Note: every value here is a machine-learned estimate of the named method's result; none was calculated or measured. Some random noise has been added.

At the surrogate HSE06 level, the capture energy (drop in energy on adding one neutral interstitial to the neutral cluster) for interstitial Pd added to a vacancy with three Se on neighbouring lattice sites in silicon is 1.6 eV.
Surrogate HSE06 predicts the association energy (energy released on pairing, with all species neutral) for Ge containing a substitutional Mo atom and an extra Ta atom between lattice sites as nearest neighbours to be 2.5 eV.
Checked the surrogate HSE06 pairing energy (isolated neutral defects minus neutral pair, positive if bound) for SiGe, ordered as zinc blende (the real alloy is random) containing a single Ni interstitial and the Y-on-Si substitution as nearest neighbours and got 1.73 eV.
For a system consisting of Ru substituting for Ge as a nearest neighbour of vanadium occupying one Ge site in Ge, the surrogate HSE06 pair binding energy (neutral charge states, negative if unbound) is 2.09 eV.
For substitutional Mg on the Ge site adjacent to vanadium occupying one Ge site in Ge (Fd-3m), surrogate HSE06 gives the pair dissociation energy (energy needed to split the neutral pair into isolated neutral defects) as about 1.17 eV.
The predicted interstitial detachment energy (cost of moving the added interstitial far from the cluster, all species neutral) for germanium containing an extra Mo atom between lattice sites attached to a complex of one vacancy and one Be on adjoining lattice sites, using surrogate HSE06, is 3.2 eV.
The value we adopt for the surrogate HSE06 complex binding energy (sum of the two neutral formation energies minus that of the neutral pair) of the 1NN complex of one Na atom in place of a host Si atom with Na on the Ge sublattice in SiGe is about 2.6 eV.
